Predictions of a model fitted to DFT for real and hypothetical materials (not calculations).

With ML-DFT (r2SCAN), we obtain for Ni₃Ti in contact with SiO₂ (remark: a learned potential made the glass; this method failed a lab check) an EWF of 4.19 eV. Calculations on CaIrPd2 [Immm] with ML-DFT (r2SCAN) yield an estimated bandgap of 0.00 eV. Calculations on MnAl(101)/Sr₃As₄(110) with ML-r²SCAN+rVV10 (remark: this method failed a lab check) yield a W_sep of 1.35 J/m^2. Calculations on α-rubidium oxalate with ML-DFT (r2SCAN) yield an average electron effective mass of 4.6 mₑ. With ML-DFT (r2SCAN), we obtain for La₂Bi₂Sb₂O₁₁ [P2₁/c] (T = 300 K) an isotopically pure lattice thermal conductivity of 1.79 W/(m K). Calculations on CaLa₄ZnIn₇Bi₇ [C2] with ML-r²SCAN+rVV10 yield a plasma frequency of 2.69 eV. With ML-r²SCAN with HSE06 band edges, we obtain for substitutional carbon on the oxygen site (C_O) in Pr₂(HPO₃)₃·H₂O [P2₁/c] (remark: further charges may be stable; 4f levels left out) an ε(+1/0) − E_v of 3.12 eV. Calculations on a (130)-oriented surface of Sc₄O₃N₂ [P4₂/n] with an ML model of the study of adsorption in HSE06 (starting from r²SCAN's structures) yield a DFT-HSE06 adsorption energy of atomic hydrogen of -0.30 eV. With ML-hybrid DFT (HSE06), we obtain for substitutional silicon on the arsenic site (Si_As) in BaZnAsF [P4/nmm] (remark: further charges may be stable) an ε(0/−1) − E_v of 0.51 eV. With ML-DFT (r2SCAN), we obtain for Zr₃Hf₂Ga [P4/mmm] a B_0 of 102 GPa. Calculations on P63/mmc Ti(10-10) on P63/mmc MoTe2(0001) with ML-r²SCAN+rVV10 with HSE06 band edges (remark: this method failed a lab check) yield an n-type Schottky barrier of 0.46 eV. Calculations on SrY₈Ir₄ [C2/m] with ML-DFT (r2SCAN) yield an E_f of -0.63 eV/atom. Calculations on a BScO₃/Ga₂AsP gate stack with ML-r²SCAN with hybrid band edges (remark: a learned potential made the glass; this method failed a lab check) yield a conduction band offset of the insulator with respect to the semiconductor of 2.33 eV. With ML-HSE06 + spin-orbit coupling, we obtain for ZnSe/Al0.875Ga0.125As on GaAs(001) (remark: this method failed a lab check) a valence band offset of the first layer with respect to the second layer of -0.51 eV. With ML-r²SCAN+rVV10, we obtain for TmAu(100)/hexagonal CdS(0001)A (remark: this method failed a lab check) a W_sep of 2.44 J/m^2. Calculations on Y₃SiN₄ [Cmmm] with ML-DFT (r2SCAN) yield a B_0 of 175 GPa.